| Crystal | Symmetry | Case | Method | Remark | Result |
|---|---|---|---|---|---|
| Mg8ZnN6 | P63/mcm | B on N's site | an ML model of the study of a defect (r2SCAN, against HSE06's band edges, with one trapped carrier's self-interaction removed) | further charges may be stable | defect formation energy E<sub>f</sub> (E<sub>F</sub> at midgap, most favorable chemical potentials) 5.35 eV |
| SrGa<sub>2</sub>Ge<sub>2</sub>O<sub>8</sub> | P2<sub>1</sub>/c | Sr monovacancy (VSr), in the growth regime where the defect forms most readily | ML-r2SCAN with HSE06 band edges | further charges may be stable | formation energy (E<sub>F</sub> = E<sub>g</sub>/2) 4.00 eV |
| Bi2S3 | Pnma | F on S's site, in the growth that favours it most | ML-r2SCAN+rVV10 with HSE06 band edges | further charges may be stable | formation energy (E<sub>F</sub> = E<sub>g</sub>/2) -0.06 eV |
| Lu2CaO4 | Fd-3m | O vacancy | an ML model of the study of a defect (r2SCAN, against HSE06's band edges) | further charges may be stable | defect formation energy E<sub>f</sub> (E<sub>F</sub> at midgap, most favorable chemical potentials) -0.40 eV |